A fitted model's guesses

According to ML-r2SCAN+rVV10, non-crystalline Ti₀.₅₇W₀.₄₃O₁.₅₉₁N₀.₅₅₉ (remark: a learned potential made the glass) has a formation energy of -2.35 eV/atom.
At the ML-DFT (r2SCAN) level, the (221) surface of TiMnFe2 (Fm-3m) shows a surface energy of 2.21 J/m2.
At the ML model of a dielectric-dependent hybrid + spin-orbit coupling level, the Sr₀.₅Pb₀.₅Hf₀.₇₅Sn₀.₂₅O₃/Y₀.₅La₀.₅ScO₃ heterojunction on Ba₀.₅Pb₀.₅ZrO₃(001) (remark: this method failed a lab check) shows a hole barrier from the first layer into the second of 0.45 eV.
At the ML-r2SCAN+rVV10 level, Na₂Ag₂CaCl₆ (C2/m) shows a bulk modulus of 27.5 GPa.
At the ML-r2SCAN with hybrid band edges level, amorphous Si0.8Be0.2O1.8 on 4H-SiC (remark: a learned potential made the glass; this method failed a lab check) shows an electron barrier of 2.91 eV.
At the ML-r2SCAN+rVV10 level, Y₃CrTe₈ (R3̄m) shows a plasma frequency of 2.50 eV.
At the ML-r2SCAN+U and HSE06 level, SeSiCrO₆ (P4₂nm) shows an electronic permittivity of 4.61.
According to ML-r2SCAN+rVV10, the LiYF₄ (101)–Pb (001) interface (remark: this method failed a lab check) has a work of separation of 0.24 J/m².
At the ML-r2SCAN with HSE06's shift level, amorphous B50Al24Ge16Si10 oxide (remark: a learned potential made the glass; this method failed a lab check) shows an estimated Tauc gap of 5.92 eV.
According to ML-r2SCAN+rVV10 with HSE06 band edges, Fm-3m Co2MnAl(110) on C2/c Y2SiO5(11-1) (remark: this method failed a lab check) has an electron barrier of 2.50 eV.
At the ML-DFT (r2SCAN) level, Nb₃Al₃Sn₃N₁₀ (P6₃/m) (300 K) shows an isotopically pure lattice thermal conductivity of 20.4 W/(m K).
According to ML-r2SCAN with HSE06 band edges, Mg on Na's site in NaSrCaSiO4F (Ima2) (in the growth that favours it most) (remark: further charges may be stable) has a formation energy with Fermi level in mid gap of -0.22 eV.
At the ML-DFT (r2SCAN) level, AgGeO4 (C2/c) (remark: without LO-TO splitting) shows a highest zone-center phonon frequency of 846 cm-1.
At the ML-DFT (r2SCAN) level, Ag₂HgGeSe₂S₂ (P1) shows an electronic permittivity by r2SCAN of 8.4.
At the ML-DD-RSH-CAM level, Cs on the Ce site in Cs₂CeS₃ (Cmcm) (remark: further charges may be stable) shows a transition level above valence band (+1/0) of 1.21 eV.
According to ML-r2SCAN+rVV10 with HSE06 band edges, monolayer ZrNCl in contact with Bi (011̄2) (remark: this method failed a lab check) has an electron barrier of 0.19 eV.